A fitted model's guesses for materials that may not exist (not simulated directly).

According to ML-r2SCAN+rVV10 with HSE06 band edges, R-3m CuAlO2(01-12) on Pnma Ca3AsN(100) has a valence band offset ΔE<sub>v</sub> (positive if lower in the substrate) of -2.75 eV.
According to ML-r2SCAN+rVV10, C<sub>15</sub>H<sub>12</sub>V<sub>2</sub>N<sub>4</sub>O<sub>6</sub>Se (space group P-1, no. 2) has a conduction-band effective mass of 10.7 m₀.
At the ML-DFT (r2SCAN) level, La2NiCu3Ga4 (space group P-4m2) shows a modulus of rigidity (G) of 32.3 GPa.
At the ML model of a dielectric-dependent hybrid with spin–orbit coupling level, the AgTaO<sub>3</sub>–PbSn<sub>0.25</sub>Ti<sub>0.75</sub>O<sub>3</sub> heterointerface, coherently strained to (001)-oriented LaInO<sub>3</sub> (remark: this method failed a lab check) shows a conduction band offset ΔE<sub>c</sub> (positive if lower in the first layer) of -0.39 eV.
At the ML-DFT (r2SCAN) level, TiIrSi (space group Pnma) shows a ρ(300 K) of 113 μΩ·cm.
According to ML-r2SCAN+rVV10, monolayer WS2 on AuIn2(111) has an unrelaxed interfacial cleavage energy of 0.40 J m-2.
At the ML-r2SCAN+rVV10 level, the Mo(110)/1L-Bi<sub>2</sub>Te<sub>3</sub> contact shows an unrelaxed interfacial cleavage energy of 3.06 J m-2.
According to ML-DFT-PBEsol, Hf<sub>4</sub>Zr<sub>4</sub>Sc<sub>8</sub>P<sub>12</sub>N<sub>5</sub> (space group P-1, no. 2) has a modulus of rigidity (G) of 87 GPa.
According to ML-r2SCAN+rVV10, monolayer PdSe2 on Ni(111) has an unrelaxed interfacial cleavage energy of 2.60 J m-2.
According to ML-DFT (r2SCAN), amorphous SiO2/HfO2 with an oxide layer of 50% Cs and 50% Sc (remark: a learned potential made the glass; this method failed a lab check; the HfO2 is largely crystalline) has a threshold voltage shift ΔV<sub>th</sub> of -1.089 V.
At the ML-r2SCAN+rVV10 level, monolayer WSSe (S side down) on Rh(110) shows an unrelaxed interfacial cleavage energy of 1.63 J m-2.
At the ML-r2SCAN+rVV10 level, the barium strontium lanthanum sulfide BaSrLa<sub>2</sub>S<sub>4</sub> (space group P2/m, no. 10) shows a plasma frequency of 3.79 eV.